# Learned estimates of DFT results for possibly hypothetical materials (not first-principles results)

C12H19N3O3 (P21); ML-r²SCAN+rVV10; incompressibility 12.7 GPa
Ta0.56Si0.26Y0.15Sc0.03O1.095N0.73 glass; ML-r2SCAN (remark: a learned potential made the glass); estimated bandgap with tail states 2.60 eV
Sr8InPd12Ru3 (R3); ML-r2SCAN; formation energy per atom -0.43 eV atom⁻¹
BaSi7P10 (P1); ML-r²SCAN+rVV10; estimated band gap 0.92 eV
45GeO2–33TiO2–22SrO glass (mol%); ML-r2SCAN (remark: a learned potential made the glass); dielectric constant κ (static) 12.7
ruthenium diselenide (100) [Pa-3] grown on lanthanum fluorosulfide (101) [P4/nmm], coincidence cell 2; ML-r²SCAN+rVV10 with HSE06 band edges; valence-band offset (RuSe2 minus LaSF) 0.79 eV
SrY3GaRh2 (P63/mmc); ML-r2SCAN; intraband plasma frequency 2.55 eV
Cu2PdS4 (Imma); ML-HSE06; estimated band gap 0.00 eV
Ba2SrAs2S6 (Cc), Ba-on-S antisite (Ba_{S}); ML-DD-RSH-CAM (remark: further charges may be stable); (1-/0) acceptor level above the valence band 2.77 eV
AuZnBi (C2/m); ML-HSE06; estimated band gap 0.00 eV
Ta2Co9Sn12Pd3W (R3), (11-20) surface; ML-r2SCAN; specific surface energy 1.25 J/m²
SrHf5N7 (C2/c); ML-r2SCAN; resistivity ρ at 300 K 75 μΩ·cm
PdPt2Se3S3 (P-6m2); ML-r²SCAN+rVV10; rigidity modulus 26.6 GPa
Au6Ga2Sn (C2/m), Sn_Ga–Ga_Sn double antisite, charge: 0; ML-r2SCAN; swap energy ΔE_swap for two nearby atoms 0.02 eV
single-layer hafnium diselenide contacted by zinc(0001); ML-r²SCAN+rVV10 with HSE06 band edges (remark: this method failed a lab check); n-type Schottky barrier 0.22 eV
bilayer LuHCl; ML-r²SCAN+rVV10 (remark: this method failed a lab check); interfacial work of separation 0.236 J/m²
titanium disulfide (0001) [P-3m1]/cadmium telluride (110) [F-43m] interface; ML-r²SCAN+rVV10 (remark: this method failed a lab check); separation work 0.20 J/m²
SrAlSi2(01-11) slab (P-3m1); ML-r2SCAN; WF 3.49 eV
Y2ZrTiC4 (P2/m); ML-r2SCAN; intraband plasma frequency 4.14 eV
Ge28Sb22Te50 glass; ML-r²SCAN+rVV10 (remark: a learned potential made the glass); per-atom formation energy 0.06 eV atom⁻¹
Li6SnGeSb6Se14 (R3); ML-HSE06; estimated band gap 1.24 eV
Sr3Au4Ta2 (C2/m); ML-r²SCAN+rVV10; intraband plasma frequency 2.75 eV
As9Se64Te27 glass; ML-r²SCAN+rVV10 (remark: a learned potential made the glass); per-atom formation energy 0.08 eV atom⁻¹
interface of aluminum nitride with In0.0625Al0.3125Ga0.625N on GaN(0001); ML-HSE06 + SOC (remark: this method failed a lab check); conduction-band offset (In0.0625Al0.3125Ga0.625N minus AlN) -1.23 eV